Source of all values: a machine-learned model estimating the named method's output, not calculations or measurements. Some random noise has been added.

For reference, the surrogate r2SCAN+rVV10 relaxed separation work for the Al3Sc(111)/TaN(001) (rock salt type) interface after the addition of S at 0.55 monolayer coverage (remark: this method has passed no lab check, and failed one on pairs that react) is about 1.6 J/m².
For the Ru_i–S_i pair in cubic In2O3, the association energy for neutral defects (positive means attraction) expected from surrogate HSE06 is 1.56 eV.
Going by surrogate HSE06, the neutral-interstitial binding energy for the complex formed when a single B interstitial joins a cluster of one C substituted next to a vacancy in diamond-cubic germanium should be 5.0 eV.
Note on the B_{i}-Te_{As} associate in cubic AsB: pairing energy (neutral pair from neutral constituents, positive means attraction) with surrogate HSE06 is 0.4 eV.
This section concerns Ni(111) on ZrO2(111) (baddeleyite type) with S at 1/2 monolayer coverage trapped beneath the film (remark: not checked against measurements), whose relaxed film-substrate work of separation in surrogate r2SCAN is 0.11 J/m².
The segregation energy (minimum dopant energy over interface sites minus its energy within the semiconductor) obtained with surrogate r2SCAN for the Pt_i defect where PdGe meets Si(111) (remark: an idealized interface) is -1.4 eV.
For diamond cubic Si (Fd-3m) containing Al at an interstitial site attached to a monovacancy with one Mg substituted in its first shell, we find the surrogate HSE06 sequential binding energy (energy with which the preformed neutral cluster holds one further neutral interstitial) to be about 3.6 eV.
In the surrogate r2SCAN description of a layer of Cd(0001) on a substrate of HfO2(110) (polar orthorhombic hafnia type) with 0.75 ML of C sandwiched between them (remark: not checked against measurements), the relaxed work of separation (impurity left on the energetically preferred surface) is 0.61 J/m².
Result for the vacancy-dopant cluster As2V in diamond cubic Si (Fd-3m) with the Cl_i defect attached (remark: all defects neutral), surrogate HSE06 level, incremental interstitial binding energy: 3.4 eV.
The surrogate HSE06 result for the binding energy for neutral defects (positive means attraction) of As on Si's site next to Ba on Si's site in beta-Si3N4 (P63/m) is 5.1 eV.
Going by surrogate HSE06, the pair binding energy for neutral pair from neutral constituents (energy released on pairing) for a Nb–Fe defect pair (Nb_{i}–Fe_{i}) in cuprite (Cu2O) should be 2.4 eV.
Note on the Sc-Se pair (Scᵢ–Se_Ge) in zinc-blende Si₀.₅Ge₀.₅ (No. 216, ordered alloy phase): binding energy (positive if they attract) (between neutral defects) with surrogate HSE06 is 1.1 eV.
For a system consisting of the Ru-Sb pair (Ru$_{i}$–Sb$_{Si}$) in zinc-blende Si$_{0.5}$Ge$_{0.5}$ (an ordered alloy), the surrogate HSE06 E$_b$ (positive means attraction) for neutral pair from neutral constituents is 0.0 eV.
With surrogate HSE06, the binding energy (positive if they attract) (between neutral defects) for a substitutional oxygen impurity next to a substitutional antimony impurity in diamond-cubic Ge (Fd-3m) is 1.06 eV.
Question: For a defect pair of interstitial zirconium and a selenium-on-oxygen substitution in fluorite CeO₂, what is the pairing energy (energy cost of separating the pair) for neutral defects in surrogate HSE06? Answer: 0.1 eV.
The surrogate HSE06 functional places the interstitial detachment energy (cost of moving the added interstitial far from the cluster, all species neutral) for an extra Ni atom between lattice sites trapped by a cluster of one Bi substituted next to a vacancy in diamond-cubic Ge at 2.70 eV.
